Estimated by a model fitted to DFT

Formula & Functional & Remark & Result \\
\hline
rhombohedral BiAlO$_{3}$(11-20)/hexagonal potassium bismuthide (0001) junction & surrogate r2SCAN+rVV10 & - & ideal work of separation (W$_{sep}$) 0.91 J/m2 \\
cubic PtSn$_{2}$(111)/rhombohedral RbTbS$_{2}$(10-14) junction & surrogate r2SCAN+rVV10 & this method failed a lab check: work of separation & ideal work of separation (W$_{sep}$) 0.54 J/m2 \\
cubic carbon(111)/tetragonal thallium indium ditelluride (100) junction & surrogate r2SCAN+rVV10 & - & ideal work of separation (W$_{sep}$) 0.67 J/m2 \\
sodium(110)/PtCoO$_{2}$(01−12) & surrogate r2SCAN+rVV10 & this method has passed no lab check, and failed one on pairs that react & separation work 1.54 J/m2 \\
silver(111)/niobium carbide (110) & surrogate r2SCAN+rVV10 & this method has passed no lab check, and failed one on pairs that react & separation work 2.62 J/m2 \\
Pm-3m BaNbO3(100) on Im-3m Nb(111) & surrogate r2SCAN+rVV10 & - & ideal work of separation (W$_{sep}$) 2.92 J/m2 \\
tetragonal magnesium silicon arsenide (100)/orthorhombic calcium hydride (001) junction & surrogate r2SCAN+rVV10 & - & ideal work of separation (W$_{sep}$) 1.51 J/m2 \\
cubic HfW$_{2}$(110)/cubic LuNiSb(110) junction & surrogate r2SCAN+rVV10 & this method failed a lab check: work of separation & ideal work of separation (W$_{sep}$) 3.4 J/m2 \\
CuAu(101)/ceria(110) & surrogate r2SCAN+rVV10 & this method failed a lab check: a work of adhesion's change between two substrates & separation work 1 J/m2 \\
cubic cobalt disilicide (111)/cubic scandium nitride (100) junction & surrogate r2SCAN+rVV10 & this method failed a lab check: work of separation & ideal work of separation (W$_{sep}$) 1.71 J/m2 \\
tetragonal KInTe$_{2}$(110)/rhombohedral indium monoselenide (0001) junction & surrogate r2SCAN+rVV10 & - & ideal work of separation (W$_{sep}$) 0.19 J/m2 \\
tetragonal Nb$_{4}$N$_{5}$(100)/tetragonal praseodymium oxychloride (001) junction & surrogate r2SCAN+rVV10 & this method failed a lab check: work of separation & ideal work of separation (W$_{sep}$) 0.65 J/m2 \\